Neural-network predictions for materials that may not exist (not first-principles results):

At the ML-DFT-r2SCAN level, Ba3LaMg2 (space group Amm2) shows a shear modulus of 8.4 GPa. At the ML-DFT-r2SCAN level, Mg2Pd8Sb (space group C2/m) shows a shear modulus of 40.0 GPa.